## ordered Mg₀.₂Hg₀.₈O [No. 12]
ML-DD-r2SCANH with spin-orbit coupling results
offset of the lowest direct gap above the band gap computed with DD-r²SCANH: 0.25 eV

## SrDy₂ZnO₅ [No. 62]
ML-r²SCAN results
electron polaron mass: 1.0 m_e

## LiCl (100) deposited on AgAlO₂ (101̄0)
ML-r2SCAN+rVV10 results
shortest nearest-neighbour distance across the interface: 2.0 Å

## Cr₄₇MnC₄₈ [No. 189]
ML-r²SCAN results
optical reflectivity R at 450 nm: 53 %